In(101)/single-layer MoSSe (S side down) | ML-r²SCAN+rVV10 with HSE06 band edges (remark: this method failed a lab check) | electron barrier 0.18 eV
CoNiMgF6 (space group C2/m, no. 12) | ML-r²SCAN+U and HSE06 | static dielectric constant 5.45
amorphous Si51Al40Pd9 oxynitride with 30% N | ML-r²SCAN with HSE06's shift (remark: a learned potential made the glass; this method failed a lab check) | predicted Tauc gap 4.06 eV
interface between Ir3Si and amorphous Al2O3 | ML-r²SCAN (remark: a learned potential made the glass) | unrelaxed work of separation 1.45 J/m²
Ir(111) on ZnTiO3(10−14) (ilmenite structure) | ML-r²SCAN+rVV10 with HSE06 band edges | electron barrier 1.84 eV
TaYP2S6 (space group C2) | ML-r²SCAN | formation energy -1.00 eV/atom
Sr3Sb2H15Ir3Ru (space group Pna21, no. 33) | ML-r²SCAN | electron effective mass 1.06 m_e
MoNiS4 (space group Fddd, no. 70) | ML-r²SCAN+U | hole mass 1.60 m_e
Cs2ZrO8P2 (space group P212121, no. 19) | ML-r²SCAN | electron effective mass 4.9 m_e
Pt(111)/Bi2O2Te(112) | ML-r²SCAN+rVV10 with HSE06 band edges (remark: this method failed a lab check) | electron barrier -0.28 eV
BaSnO3/BaHfxSn1−xO3 (x = 0.5) heterostructure, coherently strained to (001)-oriented BaTiO3 | an ML model of a dielectric-dependent hybrid with spin–orbit coupling (remark: this method failed a lab check) | electron barrier from the first layer into the second 3.46 eV
manganese dioxide (MnO2) (space group Pa-3, no. 205), migration of the O vacancy, ion charge: -2, path: the easiest | ML-r²SCAN on a learned potential's paths | migration barrier 1.41 eV
Ga(010) on GeO2(100) (rutile structure) | ML-r²SCAN+rVV10 (remark: this method failed a lab check) | work of separation 0.85 J/m²
FeCo2Ga on BP(110) | ML-r²SCAN | interface energy 2.59 J/m²
glassy S7Se75Te10Zn8 | ML-r²SCAN with HSE06's shift (remark: a learned potential made the glass; this method failed a lab check) | predicted Tauc gap 1.20 eV
film of K(110) on B-terminated MgB2(0001) | ML-r²SCAN+rVV10 (remark: this method failed a lab check) | work of separation 1.84 J/m²